interface between Ce(111) and LiF(001) (rock salt type) by ML-r2SCAN+rVV10 (remark: this method failed a lab check) => work of adhesion (lesser of the work of separation and twice the metal surface energy) 0.372 J/m2